Estimates for ideal, clean interfaces

Fm-3m NdS(100) on I4/mcm RbN3(001) was studied in ML-predicted r²SCAN+rVV10 (remark: this method failed a lab check: work of separation), where its work of interfacial separation equals 0.68 J/m^2. Within ML-predicted r²SCAN+rVV10, RbCaF3(100) grown on BaTe(100) is found to have a work of interfacial separation of 0.47 J/m^2. the Ni(111)/Ti-ended CaTiO3(010) interface was studied in ML-predicted r²SCAN+rVV10 (remark: this method failed a lab check: a work of adhesion's change between two substrates), where its work of separation (WoS) equals 1.52 J/m^2. Within ML-predicted r²SCAN+rVV10, V3B4(001) grown on Fe(110) is found to have a work of interfacial separation of 5.09 J/m^2. ZrPtGe(100) grown on Ir(100) was studied in ML-predicted r²SCAN+rVV10, where its work of interfacial separation equals 5.56 J/m^2. Within ML-predicted r²SCAN+rVV10, P6/mmm YGa2(10-11) on P63/mmc Co(0001) is found to have a work of interfacial separation of 3.15 J/m^2. HfIr3(100) grown on CoSi(100) was studied in ML-predicted r²SCAN+rVV10, where its work of interfacial separation equals 4.78 J/m^2. Within ML-predicted r²SCAN+rVV10, P4/mmm TiAlN2(001) [rock salt (100)] on P-3m1 Ta2C(10-10) is found to have a work of interfacial separation of 3.27 J/m^2. Within ML-predicted r²SCAN+rVV10, Pm-3m TmTl(111) on Pa-3 PdSb2(111) is found to have a work of interfacial separation of 2.74 J/m^2. Within ML-predicted r²SCAN+rVV10, Pm-3m KZnF3(110) on F-43m CuI(110) is found to have a work of interfacial separation of 0.51 J/m^2. Within ML-predicted r²SCAN+rVV10, YRh2(100) grown on SbI3(10-11) (remark: this method failed a lab check: work of separation) is found to have a work of interfacial separation of 2.18 J/m^2. Within ML-predicted r²SCAN+rVV10, NiSi(001) grown on Nb2Se3(10-1) is found to have a work of interfacial separation of 1.31 J/m^2. Within ML-predicted r²SCAN+rVV10, the Mo(110)/W2B(101) interface (remark: this method has passed no lab check, and failed one on pairs that react) is found to have a work of separation (WoS) of 5.49 J/m^2. MgCl2(0001) grown on Ge2As2Te5(0001) was studied in ML-predicted r²SCAN+rVV10, where its work of interfacial separation equals 0.19 J/m^2. Pd2Si(10-10) grown on BaS3(100) was studied in ML-predicted r²SCAN+rVV10 (remark: this method failed a lab check: work of separation), where its work of interfacial separation equals 1.25 J/m^2. Ta5B6(010) grown on CaCd2Sb2(10-11) was studied in ML-predicted r²SCAN+rVV10 (remark: this method failed a lab check: work of separation), where its work of interfacial separation equals 1.43 J/m^2. ScPd3(110) grown on NaTmS2(0001) was studied in ML-predicted r²SCAN+rVV10 (remark: this method failed a lab check: work of separation), where its work of interfacial separation equals 1.24 J/m^2. Within ML-predicted r²SCAN+rVV10, YCo5(10-10) grown on Ni3C(11-23) is found to have a work of interfacial separation of 4.11 J/m^2. KSmS2(10-14) grown on AlInP2(112) [zincblende (110)] was studied in ML-predicted r²SCAN+rVV10, where its work of interfacial separation equals 0.64 J/m^2. Within ML-predicted r²SCAN+rVV10, ZrGe(001) grown on hexagonal MoTe2(0001) (remark: this method failed a lab check: work of separation) is found to have a work of interfacial separation of 0.65 J/m^2. InGaP2(100) [zincblende (110)] grown on BaCl2(100) was studied in ML-predicted r²SCAN+rVV10, where its work of interfacial separation equals 0.41 J/m^2. SrS(100) grown on HfS2(0001) was studied in ML-predicted r²SCAN+rVV10, where its work of interfacial separation equals 0.35 J/m^2. Within ML-predicted r²SCAN+rVV10, the AgMg(110)/CaMoO4(112) interface (remark: this method failed a lab check: a work of adhesion's change between two substrates) is found to have a work of separation (WoS) of 0.79 J/m^2. DyCl3(001) grown on perovskite CaSnO3(010) was studied in ML-predicted r²SCAN+rVV10, where its work of interfacial separation equals 0.37 J/m^2. Within ML-predicted r²SCAN+rVV10, the TiN(001)/SrF2(111) interface (remark: this method failed a lab check: a work of adhesion's change between two substrates) is found to have a work of separation (WoS) of 0.53 J/m^2. Within ML-predicted r²SCAN+rVV10, YSe(100) grown on Ba2ZnN2(110) (remark: this method failed a lab check: work of separation) is found to have a work of interfacial separation of 1.13 J/m^2. Within ML-predicted r²SCAN+rVV10, Dy(0001) grown on LuNiSb(110) (remark: this method failed a lab check: work of separation) is found to have a work of interfacial separation of 2.32 J/m^2. NbGa3(001) grown on Ta2C(0001) was studied in ML-predicted r²SCAN+rVV10, where its work of interfacial separation equals 4.77 J/m^2. Within ML-predicted r²SCAN+rVV10, Im-3m W(110) on Pm-3m TmIn3(110) is found to have a work of interfacial separation of 3.11 J/m^2. Within ML-predicted r²SCAN+rVV10, R-3c Ni3C(01-12) on Fm-3m SnTe(111) (remark: this method failed a lab check: work of separation) is found to have a work of interfacial separation of 2.2 J/m^2. Within ML-predicted r²SCAN+rVV10, the Ce(111)/CaF2(111) interface (remark: this method failed a lab check: a work of adhesion's change between two substrates) is found to have a work of separation (WoS) of 0.66 J/m^2. NbIr(101) grown on Cu2HgGeS4(103) was studied in ML-predicted r²SCAN+rVV10 (remark: this method failed a lab check: work of separation), where its work of interfacial separation equals 2.76 J/m^2.